Estimated by a model fitted to DFT

{"compound": "wurtzite AlN", "system": "N interstitial directly beside Mg substituting for Al", "method": "ML-HSE06", "remark": "shallow levels aren't counted", "transition level above valence band (0/-1) [eV]": 2.86}
{"compound": "zircon-type HfSiO4", "system": "complex of As at a Si site and Sr on the Hf site", "method": "estimated HSE06", "charge-neutral pair binding energy [eV]": 4.76}